Estimates for ideal, clean interfaces

At the ML-predicted r2SCAN+rVV10 level, SnSe(100) [Pnma] on a tetragonal AlInP$_2$(100) [zincblende (110)] substrate shows a work of separation of 0.54 J/m².
According to ML-predicted r2SCAN+rVV10, Cmc21 MoP2(010) on Pm-3n V3Sb(100) has a work of separation of 3.14 J/m².
At the ML-predicted r2SCAN+rVV10 level, P63/mmc PtSb(10-10) on P4132 Nb3Al2C(110) shows a work of separation of 2.8 J/m².
According to ML-predicted r2SCAN+rVV10, orthorhombic PtGe$_2$(010) on a β-Mo$_2$N(100) substrate has a work of separation of 2.51 J/m².
According to ML-predicted r2SCAN+rVV10, C2/m In2Ge2O7(110) on Pn-3m Ag2O(110) has a work of separation of 1.05 J/m².
According to ML-predicted r2SCAN+rVV10, I4/mcm Ta2Si(211) on P213 CoSi(100) has a work of separation of 3.88 J/m².
According to ML-predicted r2SCAN+rVV10, brownmillerite Ba$_2$In$_2$O$_5$(100) on a cubic PbS(110) substrate has a work of separation of 1.86 J/m².
At the ML-predicted r2SCAN+rVV10 level, bcc Ta(110) on a cubic CoSi$_2$(110) substrate shows a work of separation of 4.73 J/m².